Estimated by a model fitted to DFT

Within surrogate r2SCAN+rVV10, P4/mbm Nb3B2(111) on P4/mbm V3B2(100) is found to have a work of separation of 5.74 J/m².